Estimated by a model fitted to DFT

{"compound": "LiTaO3", "space_group": "R3c", "system": "Pd migration by the interstitial mechanism, rhombohedral, charge +2", "method": "ML-estimated HSE", "migration barrier [eV]": 1.89}
{"compound": "monoclinic HfO2", "system": "Lu_Hf–P_O pair", "method": "surrogate HSE", "binding energy (positive if they attract) (Lu_Hf(-1) + P_O(+1) → Lu_Hf–P_O(0)) [eV]": 0.46}
{"compound": "rutile TiO2", "space_group": "P4_2/mnm", "system": "Hf_Ti–Te_O pair", "method": "ML-predicted HSE", "remark": "shallow levels aren't counted", "transition level above valence band (+6/+4) [eV]": 0.83}
{"compound": "HfSiO4", "space_group": "I41/amd", "system": "Mn on Si's site next to interstitial Cu", "method": "surrogate HSE", "remark": "shallow levels aren't counted", "transition level above valence band (0/-1) [eV]": 3.78}
{"compound": "GaP", "space_group": "F-43m", "system": "Cd migration by the vacancy mechanism, zinc-blende, on Ga's site, paired with a vacancy of Ga, charge -4", "method": "estimated r²SCAN", "migration barrier [eV]": 2.09}
{"compound": "wurtzite GaN", "system": "Re_Ga–Cu_i pair", "method": "surrogate HSE", "binding energy (positive if they attract) (Re_Ga(+1) + Cu_i(+1) → Re_Ga–Cu_i(+2)) [eV]": 0.1}
{"compound": "alpha-quartz GeO2", "space_group": "P3121", "system": "Ti on Ge's site next to Ti on Ge's site", "method": "ML-estimated HSE", "binding energy (positive if they attract) (between neutral defects) [eV]": 0.04}
{"compound": "diamond-cubic Ge", "system": "Re interstitial migration, neutral", "method": "ML-estimated r²SCAN", "migration barrier [eV]": 0.9}
{"compound": "rutile SnO2", "system": "F_O–La_Sn pair", "method": "ML-predicted HSE", "remark": "shallow levels aren't counted", "transition level below conduction band (+1/0) [eV]": 2.37}
{"compound": "monoclinic ZrO2", "space_group": "P2_1/c", "system": "F_O–Li_Zr pair", "method": "estimated HSE", "binding energy (positive if they attract) (F_O(+1) + Li_Zr(-3) → F_O–Li_Zr(-2)) [eV]": 1.25}
{"compound": "beta-Ga2O3", "space_group": "C2/m", "system": "Mo_Ga–K_i pair", "method": "ML-predicted HSE", "binding energy (positive if they attract) (Mo_Ga(+1) + K_i(+1) → Mo_Ga–K_i(+2)) [eV]": -0.32}
{"compound": "tetragonal SrTiO3", "space_group": "I4/mcm", "system": "Re_Ti–Vac_Sr pair", "method": "ML-predicted HSE", "binding energy (positive if they attract) (Re_Ti(+3) + v_Sr(-2) → Re_Ti–v_Sr(+1)) [eV]": 0.45}
{"compound": "α-Al2O3", "space_group": "R-3c", "system": "Mo on Al's site next to Te on O's site", "method": "ML-estimated HSE", "binding energy (positive if they attract) (Mo_Al(-1) + Te_O(0) → Mo_Al–Te_O(-1)) [eV]": 0.97}
{"compound": "monoclinic ordered Hf0.5Zr0.5O2", "space_group": "Pc", "system": "Zn_Zr–Vac_Hf pair, an ordered alloy", "method": "surrogate HSE", "remark": "shallow levels aren't counted", "transition level above valence band (-1/-2) [eV]": 1.5}
{"compound": "c-Si", "system": "Mn_i–Si_i pair", "method": "ML-estimated HSE", "remark": "shallow levels aren't counted", "transition level above valence band (+1/0) [eV]": 0.91}
{"compound": "TiSi2", "space_group": "Fddd", "system": "Bi migration by the vacancy mechanism, C54, on Ti's site, paired with a vacancy of Ti", "method": "ML-estimated r²SCAN", "migration barrier [eV]": 4.41}
{"compound": "zinc-blende BAs", "system": "Sn_B–Co_i pair", "method": "ML-estimated HSE", "binding energy (positive if they attract) (Fermi level at the valence band's top) [eV]": -0.54}
{"compound": "wurtzite AlN", "space_group": "P6_3mc", "system": "Mn_Al–S_N pair", "method": "surrogate HSE", "binding energy (positive if they attract) (between neutral defects) [eV]": 4.03}
{"compound": "fluorite CaF2", "system": "Ga_Ca–Cr_i pair", "method": "surrogate HSE", "remark": "shallow levels aren't counted", "transition level above valence band (+2/+1) [eV]": 5.3}
{"compound": "4H-SiC", "system": "Mg_C–Si_C pair", "method": "ML-predicted HSE", "binding energy (positive if they attract) (Mg_C(-1) + Si_C(0) → Mg_C–Si_C(-1)) [eV]": 0.35}
{"compound": "wurtzite BeO", "system": "Ga_Be–Sc_Be pair", "method": "surrogate HSE", "binding energy (positive if they attract) (Ga_Be(+1) + Sc_Be(+1) → Ga_Be–Sc_Be(+2)) [eV]": -0.73}
{"compound": "alpha-quartz SiO2", "space_group": "P3221", "system": "Li on Si's site next to Nb on Si's site", "method": "ML-HSE", "binding energy (positive if they attract) (Li_Si(0) + Nb_Si(+1) → Li_Si–Nb_Si(+1)) [eV]": 1.67}
{"compound": "rhombohedral LaAlO3", "system": "Mo interstitial migration, +3 charge state", "method": "surrogate r²SCAN", "migration barrier [eV]": 2.16}
{"compound": "zinc-blende ZnS", "space_group": "F-43m", "system": "Li_Zn–Nb_Zn pair", "method": "ML-HSE", "remark": "shallow levels aren't counted", "transition level above valence band (0/-1) [eV]": 2.96}
{"compound": "beta-Si3N4", "system": "Ba_Si–Se_N pair", "method": "ML-HSE", "remark": "shallow levels aren't counted", "transition level above valence band (-1/-3) [eV]": 5.61}
{"compound": "h-BN", "space_group": "P6_3/mmc", "system": "Ca_B–Na_i pair", "method": "ML-HSE", "binding energy (positive if they attract) (Ca_B(0) + Na_i(+1) → Ca_B–Na_i(+1)) [eV]": 1.41}
{"compound": "ZrSiO4", "space_group": "I41/amd", "system": "Cd on Zr's site next to Hf on Si's site", "method": "surrogate HSE", "binding energy (positive if they attract) (Cd_Zr(0) + Hf_Si(0) → Cd_Zr–Hf_Si(0)) [eV]": 0.37}
{"compound": "zinc-blende GaAs", "space_group": "F-43m", "system": "As_Ga–F_i pair", "method": "ML-predicted HSE", "binding energy (positive if they attract) (Fermi level at the conduction band's bottom) [eV]": 0.35}
{"compound": "cubic AlAs", "system": "Ca_Al–Sr_Al pair", "method": "ML-HSE", "remark": "shallow levels aren't counted", "transition level above valence band (-1/-2) [eV]": 0.89}
{"compound": "orthorhombic N2 O1 Si2", "space_group": "Cmc2_1", "system": "Se_O–Cr_i pair", "method": "ML-predicted HSE", "remark": "shallow levels aren't counted", "transition level above valence band (+2/+1) [eV]": 1.29}
{"compound": "SnO", "space_group": "P4/nmm", "system": "Cu migration by the interstitial mechanism, tetragonal, charge +2", "method": "ML-r²SCAN", "migration barrier [eV]": 0.64}
{"compound": "cubic C", "space_group": "Fd-3m", "system": "Be_C–Ga_C pair", "method": "estimated HSE", "remark": "shallow levels aren't counted", "transition level above valence band (+1/0) [eV]": 0.38}